Machine-learning estimates, not calculations

Formula	Functional	Remark	Interface separation energy [J m⁻²]
CuGaSe2(110) covered by Co2MnGa(110)	ML-r2SCAN+rVV10	this method failed a lab check: work of separation	1.71
MgI2(0001) covered by ferroelectric orthorhombic HfO2(100)	ML-r2SCAN+rVV10	-	0.26